Surrogate-model predictions

Q: What does ML-r2SCAN+rVV10 give for Fddd TiSi2(111) on Pm-3m HoTl(110)?
A: The separation work is 2.25 J/m^2.

Q: What does ML-r2SCAN+rVV10 give for tetragonal HfH2(101)/HfO2(100) (Pca2_1) (remark: this method failed a lab check: work of separation)?
A: The separation work is 1.69 J/m^2.

Q: What does ML-r2SCAN+rVV10 give for orthorhombic Cu3Al(021)/orthorhombic CsO(011) (remark: this method failed a lab check: work of separation)?
A: The separation work is 0.49 J/m^2.

Task: estimate the ML-r2SCAN+rVV10 result for cubic Cu(111)/rhombohedral KTbS2(10-11) (remark: this method failed a lab check: work of separation).
Answer: separation work 0.92 J/m^2